Estimates for ideal, clean interfaces

Compound; Functional; Remark; Work of separation [J/m²]
hexagonal GaN (10-10) covered by tetragonal Ta₂Ni (101); ML-r2SCAN+rVV10; this method failed a lab check: work of separation; 3.13
monoclinic Cu₂GeS₃ (010) covered by C15 YPt₂ (110); ML-r2SCAN+rVV10; this method failed a lab check: work of separation; 2.09
Pnma Cr3C2(100) on Fm-3m CaS(100); ML-r2SCAN+rVV10; this method failed a lab check: work of separation; 1.31
rhombohedral Sb₂Te₃ (0001) covered by tetragonal PbTiO₃ (100); ML-r2SCAN+rVV10; -; 0.36
pyrite-type PtAs₂ (110) covered by cubic Fe₃O₄ (110); ML-r2SCAN+rVV10; this method failed a lab check: work of separation; 1.45
tetragonal TiAl (110) covered by β-W (100); ML-r2SCAN+rVV10; -; 4.45
cubic YSe (100) covered by tetragonal TaO₂ (100); ML-r2SCAN+rVV10; -; 1.17
Ag (111) on top of CaTiO₃ (100); ML-r2SCAN+rVV10; this method failed a lab check: a work of adhesion's change between two substrates; 0.7
delafossite PtCoO₂ (01-12) covered by orthorhombic Cu₂SnTe₃ (101); ML-r2SCAN+rVV10; -; 1.13
B2 HoRh (110) covered by δ-Ni₂Si (100); ML-r2SCAN+rVV10; -; 3.47
Fm-3m Cs2SnCl6(111) on Fm-3m Cs2PtCl6(111); ML-r2SCAN+rVV10; -; 0.34
Rh(001) on ZrO2(101) (tetragonal zirconia structure); ML-r2SCAN+rVV10; this method failed a lab check: a work of adhesion's change between two substrates; 1.63